According to ML-r2SCAN+U, Ni₂Mg₃N₂O₁₀(110) surface in P1̄, no. 2 (from the bulk band edges) has an ionization energy of 6.46 eV.